Surrogate-model predictions

Pm-3m LaZn(100) grown on I41/amd Mo2N(001)
functional: ML-predicted r²SCAN+rVV10
work of separation per unit area: 3 J/m^2

P-3m1 NiTe2(0001) grown on Immm Ti3B4(001)
functional: ML-predicted r²SCAN+rVV10
work of separation per unit area: 2.31 J/m^2

Pm-3m YAg(110) grown on Pnnm Zr2Se(100)
functional: ML-predicted r²SCAN+rVV10
work of separation per unit area: 1.77 J/m^2

Pnma SrGd2O4(001) on I41/a SrMoO4(101)
functional: ML-predicted r²SCAN+rVV10
work of separation per unit area: 0.97 J/m^2

Fm-3m Pt(110) grown on Pnma Sb2Se3(100)
functional: ML-predicted r²SCAN+rVV10
remark: this method failed a lab check: work of separation
work of separation per unit area: 2.22 J/m^2

Pm-3m ScAl3(111) grown on P-3m1 BaMg2Bi2(0001)
functional: ML-predicted r²SCAN+rVV10
remark: this method failed a lab check: work of separation
work of separation per unit area: 1.11 J/m^2

P4/mbm Ta3B2(110) grown on I41/amd Sn(101)
functional: ML-predicted r²SCAN+rVV10
work of separation per unit area: 3.36 J/m^2

P21/m TaS3(10-2) grown on P-6m2 LiPd(10-10)
functional: ML-predicted r²SCAN+rVV10
work of separation per unit area: 1.25 J/m^2

P63/mmc Ta4AlC3(0001) grown on F-43m ZrCoBi(110)
functional: ML-predicted r²SCAN+rVV10
remark: this method failed a lab check: work of separation
work of separation per unit area: 3.47 J/m^2

Cmcm NiB(010) grown on Im-3m W(111)
functional: ML-predicted r²SCAN+rVV10
work of separation per unit area: 4.12 J/m^2

I41md TaP(101) grown on P-6m2 WC(11-20)
functional: ML-predicted r²SCAN+rVV10
work of separation per unit area: 3.73 J/m^2

Im-3m Cs(100) grown on Im-3m Li(100)
functional: ML-predicted r²SCAN+rVV10
work of separation per unit area: 0.27 J/m^2

I-42d ZnSnP2(100) grown on I4mm BaSrTi2O6(110) [perovskite (100)]
functional: ML-predicted r²SCAN+rVV10
work of separation per unit area: 0.55 J/m^2

I41md TaAs(101) grown on Pm-3m LaSn3(111)
functional: ML-predicted r²SCAN+rVV10
work of separation per unit area: 1.96 J/m^2

Pm-3m FeRh(110) grown on P21 Te2O5(100)
functional: ML-predicted r²SCAN+rVV10
remark: this method failed a lab check: work of separation
work of separation per unit area: 2.92 J/m^2

P63/mmc Co(0001) grown on Cmc21 Si2N2O(010)
functional: ML-predicted r²SCAN+rVV10
remark: this method failed a lab check: work of separation
work of separation per unit area: 2.33 J/m^2

Fm-3m ScSe(100) grown on Pm-3m TiIr3(111)
functional: ML-predicted r²SCAN+rVV10
work of separation per unit area: 2.56 J/m^2

I41md NbP(001) on R-3m BaGeF6(01-12)
functional: ML-predicted r²SCAN+rVV10
remark: this method failed a lab check: work of separation
work of separation per unit area: 1.06 J/m^2

Ibam V6Si5(110) on Fd-3m TiW(100) [bcc (100)]
functional: ML-predicted r²SCAN+rVV10
work of separation per unit area: 4.53 J/m^2

Ccce AuSn4(001) grown on P42/mnm TiO2(101)
functional: ML-predicted r²SCAN+rVV10
remark: this method failed a lab check: work of separation
work of separation per unit area: 0.58 J/m^2

P21/m Ir4Si5(001) on P4/mcc NbTe4(111)
functional: ML-predicted r²SCAN+rVV10
work of separation per unit area: 1.42 J/m^2

Fm-3m ZrB12(111) grown on Fm-3m TaC(100)
functional: ML-predicted r²SCAN+rVV10
work of separation per unit area: 2.98 J/m^2

P4132 Nb3Al2C(110) grown on P6/mmm YGa2(11-20)
functional: ML-predicted r²SCAN+rVV10
work of separation per unit area: 2.84 J/m^2

Fm-3m Au(111) grown on Pmmn CuTe(001)
functional: ML-predicted r²SCAN+rVV10
work of separation per unit area: 0.7 J/m^2

Pm-3m VRh3(100) on Ima2 Sr2In2O5(100)
functional: ML-predicted r²SCAN+rVV10
remark: this method failed a lab check: work of separation
work of separation per unit area: 2.83 J/m^2

Pm-3m LuMg(100) grown on R-3c Zr3O(10-11)
functional: ML-predicted r²SCAN+rVV10
work of separation per unit area: 2.59 J/m^2

Pm-3m ScPt3(100) grown on R-3m LaCuO2(01-12)
functional: ML-predicted r²SCAN+rVV10
remark: this method failed a lab check: work of separation
work of separation per unit area: 1.72 J/m^2

P4/mmm NbIr(110) grown on Fd-3m Si(100)
functional: ML-predicted r²SCAN+rVV10
remark: this method failed a lab check: work of separation
work of separation per unit area: 4.94 J/m^2

P-3m1 TiTe2(0001) grown on R-3m RbTmS2(0001)
functional: ML-predicted r²SCAN+rVV10
remark: this method failed a lab check: work of separation
work of separation per unit area: 0.28 J/m^2

Ccce AuSn4(010) grown on P41212 TeO2(101)
functional: ML-predicted r²SCAN+rVV10
remark: this method failed a lab check: work of separation
work of separation per unit area: 0.44 J/m^2

Cmcm LaRh(111) grown on Fm-3m Pd(110)
functional: ML-predicted r²SCAN+rVV10
work of separation per unit area: 3.7 J/m^2

P6/mmm LaZn5(11-21) grown on Pnnm Pd2B(010)
functional: ML-predicted r²SCAN+rVV10
work of separation per unit area: 2.88 J/m^2